Crystal, Space group, Method, Remark, Result
glassy 39.9Al2O3-53.1SrO-7SiO2 (mol%), -, ML-r²SCAN, a learned potential made the glass, predicted E_gap (incl. tail states) 3.8 eV
O8 Se1 U3, C222, ML-r²SCAN+D4, without LO-TO splitting, highest phonon wavenumber at q = 0 (without LO–TO splitting) 744 cm-1
InGa2Se3, C2/m, ML-HSE, -, ε_inf 6.9
orthorhombic Ag8GeS6, -, ML-HSE, -, ε_inf 7.1